Machine-learning estimates, not calculations

{"compound": "theta-Al2O3", "space_group": "C2/m", "system": "As on the O site next to Si substituting for Al", "method": "ML-HSE06", "remark": "shallow levels aren't counted", "0/-2 thermodynamic level (from VBM) [eV]": 6.49}
{"compound": "α-quartz SiO2", "system": "nearest-neighbor pair of a vacancy on the Si site and Zn at a Si site", "method": "ML-predicted HSE06", "remark": "shallow levels aren't counted", "transition level above valence band (-1/-2) [eV]": 3.35}
{"compound": "monoclinic ZrO2", "system": "N on O's site next to Se on O's site", "method": "ML-predicted HSE06", "remark": "shallow levels aren't counted", "+1/-1 charge-state transition energy above the VBM [eV]": 2.48}
{"compound": "monoclinic HfO2", "space_group": "P21/c", "system": "single Na interstitial and one Ta atom in place of a host Hf atom on neighbouring sites", "method": "surrogate HSE06", "remark": "shallow levels aren't counted", "+2/+1 level, VBM-referenced [eV]": 4.25}
{"compound": "silicon", "system": "nearest-neighbour pair of substitutional Pd on the Si site and Pd on the Si sublattice", "method": "ML-estimated HSE06", "remark": "shallow levels aren't counted", "transition level for +2/+1 relative to the VBM [eV]": 0.05}
{"compound": "4H-SiC", "space_group": "P63mc", "system": "N occupying one Si site in the first coordination shell of F at an interstitial site", "method": "estimated HSE06", "remark": "shallow levels aren't counted", "thermodynamic charge transition level (0/-1) from the valence band [eV]": 2.7}
{"compound": "beta-Ga2O3", "space_group": "C2/m", "system": "Mo occupying one Ga site with a single O interstitial as its nearest neighbour", "method": "ML-predicted HSE06", "remark": "shallow levels aren't counted", "E(+2/+1) − E_VBM [eV]": 1.36}
{"compound": "wurtzite AlN", "space_group": "P63mc", "system": "As substituting for N with a single Mn atom replacing Al as its nearest neighbour", "method": "estimated HSE06", "remark": "shallow levels aren't counted", "(+1/0) level measured from the valence band maximum [eV]": 1.65}
{"compound": "wurtzite GaN", "system": "Cl_N substitutional defect with substitutional Al on the Ga site as its nearest neighbour", "method": "ML-estimated HSE06", "remark": "shallow levels aren't counted", "transition level above valence band (+2/0) [eV]": 2.97}
{"compound": "beta-Si3N4", "system": "one Fe atom in place of a host Si atom as a nearest neighbour of the Ge-on-Si substitution", "method": "estimated HSE06", "remark": "shallow levels aren't counted", "(-1/-2) level measured from the valence band maximum [eV]": 3.96}
{"compound": "HfZrO4", "space_group": "Pc", "system": "Si_Zr substitutional defect in the first coordination shell of one F atom in place of a host O atom, an ordered alloy", "method": "ML-HSE06", "remark": "shallow levels aren't counted", "transition level above valence band (+1/-1) [eV]": 4.94}
{"compound": "hexagonal La2O3", "system": "C_La substitution paired with Hf on the La site", "method": "ML-estimated HSE06", "remark": "shallow levels aren't counted", "energy of the +2/-2 transition above the valence band top [eV]": 3.95}